In0.5625Al0.4375As0.375P0.625/Al0.75Ga0.25As0.625P0.375 on GaAs0.75P0.25(001) by ML-HSE06+SOC (remark: this method failed a lab check) → electron barrier from the first layer into the second -0.09 eV
junction between Ge₀.₈₇₅Sn₀.₁₂₅ and Al₀.₉₃₇₅Ga₀.₀₆₂₅As grown on Ge(110) by ML-HSE06+SOC (remark: this method failed a lab check) → electron barrier from the first layer into the second 0.23 eV
junction between In₀.₄₃₇₅Al₀.₅₆₂₅P₀.₁₈₇₅Sb₀.₈₁₂₅ and In₀.₇₅Al₀.₂₅As grown on InP(001) by ML-HSE06+SOC (remark: this method failed a lab check) → electron barrier from the first layer into the second -0.72 eV
ZnS0.875Te0.125/GaAs on Si0.75Ge0.25(001) by ML-HSE06+SOC (remark: this method failed a lab check) → electron barrier from the first layer into the second -0.07 eV
junction between In₀.₈₇₅Ga₀.₁₂₅As₀.₄₃₇₅P₀.₅₆₂₅ and In₀.₄₃₇₅Al₀.₅₆₂₅As grown on In₀.₁₂₅Ga₀.₈₇₅As(001) by ML-HSE06+SOC (remark: this method failed a lab check) → electron barrier from the first layer into the second 0.55 eV
Si0.15625Ge0.84375/GaAs0.75P0.25 on Ge0.90625Sn0.09375(110) by ML-HSE06+SOC (remark: this method failed a lab check) → electron barrier from the first layer into the second 0.09 eV
Al0.625Ga0.375As0.6875P0.3125/GaAs on GaAs(110) by ML-HSE06+SOC (remark: this method failed a lab check) → electron barrier from the first layer into the second -0.20 eV
junction between Zn₀.₃₇₅Cd₀.₆₂₅Se and InP₀.₆₂₅Sb₀.₃₇₅ grown on InP(001) by ML-HSE06+SOC (remark: this method failed a lab check) → electron barrier from the first layer into the second 0.09 eV
junction between Al₀.₂₅Ga₀.₇₅N and Mg₀.₁₂₅Cd₀.₁₈₇₅Zn₀.₆₈₇₅O grown on ZnO(101̄0) by ML-HSE06+SOC (remark: this method failed a lab check) → electron barrier from the first layer into the second -0.80 eV
junction between Al₀.₃₁₂₅Ga₀.₆₈₇₅Sb and GaAs₀.₈₇₅Sb₀.₁₂₅ grown on InAs(001) by ML-HSE06+SOC (remark: this method failed a lab check) → electron barrier from the first layer into the second -0.98 eV
junction between GaSb and MgSe grown on GaSb(001) by ML-HSE06+SOC (remark: this method failed a lab check) → electron barrier from the first layer into the second 0.31 eV
junction between Si₀.₆₈₇₅Ge₀.₃₁₂₅ and Si₀.₅Ge₀.₄₀₆₂₅Sn₀.₀₉₃₇₅ grown on Si₀.₅Ge₀.₅(110) by ML-HSE06+SOC (remark: this method failed a lab check) → electron barrier from the first layer into the second -0.02 eV
junction between Al₀.₃₇₅Ga₀.₆₂₅As and In₀.₁₈₇₅Al₀.₈₁₂₅P grown on AlP(001) by ML-HSE06+SOC (remark: this method failed a lab check) → electron barrier from the first layer into the second -0.42 eV
In0.4375Ga0.5625As/GaAs0.5Sb0.5 on GaSb(001) by ML-HSE06+SOC (remark: this method failed a lab check) → electron barrier from the first layer into the second 0.36 eV
ZnSe/In0.625Ga0.375As0.25P0.75 on Si0.8125Ge0.1875(110) by ML-HSE06+SOC (remark: this method failed a lab check) → electron barrier from the first layer into the second -0.23 eV
junction between In₀.₆₈₇₅Ga₀.₃₁₂₅As and Al₀.₅Ga₀.₅As₀.₄₃₇₅Sb₀.₅₆₂₅ grown on InP(001) by ML-HSE06+SOC (remark: this method failed a lab check) → electron barrier from the first layer into the second 1.11 eV
junction between In₀.₁₈₇₅Ga₀.₈₁₂₅As and MgS₀.₆₈₇₅Se₀.₃₁₂₅ grown on GaAs(001) by ML-HSE06+SOC (remark: this method failed a lab check) → electron barrier from the first layer into the second 0.68 eV
Cd0.0625Mg0.9375S0.5625Se0.125Te0.3125/In0.9375Ga0.0625P on InP(001) by ML-HSE06+SOC (remark: this method failed a lab check) → electron barrier from the first layer into the second -0.84 eV
junction between MgTe and In₀.₀₆₂₅Al₀.₉₃₇₅P₀.₆₈₇₅Sb₀.₃₁₂₅ grown on GaAs(001) by ML-HSE06+SOC (remark: this method failed a lab check) → electron barrier from the first layer into the second -0.27 eV
Ge/Si0.28125Ge0.65625Sn0.0625 on GaAs(110) by ML-HSE06+SOC (remark: this method failed a lab check) → electron barrier from the first layer into the second -0.02 eV
junction between Hg₀.₄₃₇₅Cd₀.₅₆₂₅Te and Hg₀.₆₂₅Cd₀.₃₇₅S₀.₁₂₅Te₀.₈₇₅ grown on CdTe(001) by ML-HSE06+SOC (remark: this method failed a lab check) → electron barrier from the first layer into the second -0.32 eV
AlAs0.75P0.25/MgS on In0.375Al0.625As(001) by ML-HSE06+SOC (remark: this method failed a lab check) → electron barrier from the first layer into the second 0.46 eV
junction between Zn₀.₈₁₂₅Mg₀.₁₈₇₅Se₀.₁₈₇₅Te₀.₈₁₂₅ and AlSb grown on GaSb(110) by ML-HSE06+SOC (remark: this method failed a lab check) → electron barrier from the first layer into the second 0.22 eV
junction between In₀.₆₂₅Al₀.₁₈₇₅Ga₀.₁₈₇₅As and In₀.₃₇₅Ga₀.₆₂₅As grown on GaAs₀.₈₇₅P₀.₁₂₅(110) by ML-HSE06+SOC (remark: this method failed a lab check) → electron barrier from the first layer into the second 0.00 eV
junction between In₀.₃₁₂₅Ga₀.₆₈₇₅P and In₀.₅Al₀.₂₅Ga₀.₂₅P grown on GaAs(001) by ML-HSE06+SOC (remark: this method failed a lab check) → electron barrier from the first layer into the second 0.04 eV
junction between In₀.₃₁₂₅Ga₀.₆₈₇₅Sb and In₀.₅Al₀.₅As₀.₄₃₇₅Sb₀.₅₆₂₅ grown on InAs(110) by ML-HSE06+SOC (remark: this method failed a lab check) → electron barrier from the first layer into the second 0.05 eV
junction between Al₀.₃₇₅Ga₀.₆₂₅As and In₀.₃₇₅Al₀.₆₂₅As grown on InP(001) by ML-HSE06+SOC (remark: this method failed a lab check) → electron barrier from the first layer into the second 0.13 eV
ZnTe/Al0.625Ga0.375As0.75Sb0.25 on In0.375Ga0.625As(001) by ML-HSE06+SOC (remark: this method failed a lab check) → electron barrier from the first layer into the second -0.40 eV
junction between In₀.₇₅Al₀.₂₅P₀.₉₃₇₅Sb₀.₀₆₂₅ and Al₀.₆₂₅Ga₀.₃₇₅As₀.₃₇₅Sb₀.₆₂₅ grown on GaSb(001) by ML-HSE06+SOC (remark: this method failed a lab check) → electron barrier from the first layer into the second 0.51 eV
In0.875Ga0.125As/Zn0.375Cd0.625Se on GaSb(110) by ML-HSE06+SOC (remark: this method failed a lab check) → electron barrier from the first layer into the second 0.39 eV
junction between In₀.₂₅Ga₀.₇₅As₀.₂₅Sb₀.₇₅ and AlAs₀.₁₈₇₅Sb₀.₈₁₂₅ grown on InP(001) by ML-HSE06+SOC (remark: this method failed a lab check) → electron barrier from the first layer into the second 0.31 eV
junction between AlAs₀.₆₈₇₅P₀.₃₁₂₅ and AlAs₀.₈₇₅Sb₀.₁₂₅ grown on In₀.₁₈₇₅Al₀.₁₈₇₅Ga₀.₆₂₅As(110) by ML-HSE06+SOC (remark: this method failed a lab check) → electron barrier from the first layer into the second 0.10 eV